{"formula": "P1 S4 Sb1", "sg": "No. 5", "xc": "ML-r²SCAN+rVV10 and r²SCAN", "elastic constant C13 [GPa]": 11}